Within ML-r2SCAN meta-GGA, copper containing dissolved bromine at 700 kelvin is found to have a segregation free energy at grain boundaries (ΔF_seg) of -1.12 eV. Within ML-r²SCAN+rVV10 with HSE06 band edges, Ge on Te's site in CdTe (F-43m) (remark: further charges may be stable) is found to have a (+/0) defect level above the top of the valence band of 0.33 eV. Ti-ended 312 MAX-structured Ti3SiC2(0001) covered by Pt(001) was studied in ML-r²SCAN+rVV10 (remark: this method failed a lab check), where its interfacial cleavage energy equals 6.36 J m-2. Within ML-r²SCAN on a learned potential's paths, N migration by the vacancy mechanism in AlSeN7O7 (P4/mbm) (path: the easiest) is found to have an Em of 0.89 eV. CaICl (C2/m) was studied in ML-r²SCAN+rVV10, where its ΔHf equals -2.31 eV/atom. Within an ML model of a dielectric-dependent hybrid with spin–orbit coupling, LaAlxY1−xO3 (x = 0.25)/BaSnO3, coherently strained to (001)-oriented LaSc0.25In0.75O3 (remark: this method failed a lab check) is found to have a conduction band discontinuity ΔEc (positive if higher in BaSnO3) of -4.03 eV. Within ML-r2SCAN meta-GGA, the a-SiO2–Mg interface (remark: a learned potential made the glass) is found to have an unrelaxed work of adhesion of 1.09 J m-2. Within ML-r2SCAN meta-GGA, copper containing dissolved cadmium at 500 kelvin is found to have a segregation free energy at grain boundaries (ΔF_seg) of -0.51 eV. a ZrIr3(111) (Pm-3m)/MnS(100) (Fm-3m) stack was studied in ML-r²SCAN+rVV10 with HSE06 band edges (remark: this method failed a lab check), where its electron Schottky barrier equals 1.35 eV. Dy6InGe3Te3O15 (P2_1, no. 4) was studied in ML-r2SCAN meta-GGA, where its ε_inf equals 5.35. Within ML-r2SCAN meta-GGA, Lu3InNiAu (P-3m1, no. 164) is found to have a G of 34.7 GPa. a stack of two MgSO3 monolayers was studied in ML-r²SCAN+rVV10 (remark: this method failed a lab check), where its reversible work of separation per unit interface area equals 0.313 J m-2. Within ML-r2SCAN meta-GGA, the (001) surface of Co3Ga2Ge (Pmma) is found to have a work function Φ of 4.66 eV. CeYZn2Sb2O2 (P-6m2, no. 187) was studied in ML-r2SCAN meta-GGA, where its ΔHf equals -1.82 eV/atom. Within ML-r2SCAN meta-GGA, potassium erbium double sulfate (KEr(SO4)2) (R32, no. 155) is found to have a mh of 7.7 m0. K2Sc(CO3)(PO4) (P21/m) was studied in ML-r²SCAN+U, where its ΔHf equals -2.62 eV/atom.